Estimates, from a fitted model

For each compound: ML-estimated enthalpy of formation [eV per atom]; ML-estimated compression modulus [gigapascals]; ML-estimated melting point [K]; ML-estimated Young's modulus E [GPa]; ML-estimated thermal conductivity k [W/(m K)]
RbBrO$_{2}$F$_{2}$ | -1.16 15.0 484 20 0.70
CsHBr$_{2}$ | -1.34 11.0 457 13 0.65
Sb$_{3}$Hg$_{2}$ | 0.00 48.1 542 46 10.4
cubic Rb$_{2}$YAgCl$_{6}$ (Fm$\bar{3}$m) | -2.15 24.4 912 26 0.55
BeNi$_{5}$ | -0.17 191 1572 220 82
Eu4S | -1.06 22.9 1365 35 1.47
Ni$_{0.5027}$Co$_{0.0103}$Fe$_{2.462}$C$_{4}$ | 0.19 212 1487 240 14.3
LiB$_{3}$RuO$_{7}$ | -2.24 97 1288 150 4.69
Zr$_{3}$B$_{4}$S$_{12}$ | -1.08 32.5 1151 51 2.81
K$_{4}$Pt$_{3}$I$_{4}$Cl$_{8}$ | -1.14 15.8 689 18 0.72
praseodymium borate | -3.40 120 1829 140 2.66
EuPd$_{13}$ | -0.18 167 1790 130 39.0
ZnAg$_{2}$SnTe$_{4}$ | -0.25 39.4 964 43 1.17
Li2As | -0.70 37.3 1181 63 3.97
CeSn$_{2}$ | -0.68 59 1514 90 10.6
BaLa$_{2}$CuO$_{5}$ | -2.99 110 2104 140 2.03
CdF$_{14}$ | -0.62 10.0 200 16 1.60
BaCa(RuO$_{3}$)$_{2}$ | -2.06 159 1730 160 2.46
La0.5Lu0.5H2.9 | -0.60 74 1327 120 3.77
Mn$_{2}$Ga$_{4}$Ag$_{6}$S$_{11}$ | -0.64 62 1195 52 0.66
Ti$_{0.88}$V$_{0.12}$O$_{2}$ | -3.18 200 1925 230 3.81
Li$_{3}$BF$_{6}$ | -3.22 36.8 675 49 2.10
CsHBr$_{2}$Cl$_{2}$ | -0.92 9.3 330 10 0.51
rhombohedral Br$_{6}$Cs$_{4}$Hg (R$\bar{3}$c) | -1.70 11.5 757 14 0.323